Estimated by a model fitted to DFT

| Crystal | Case | Method | Remark | +3/+1 thermodynamic level below the CBM [eV] |
|---|---|---|---|---|
| monoclinic HfO2 | complex of Cu on the Hf site and Te on the O site | estimated HSE06 | shallow levels aren't counted | 4.02 |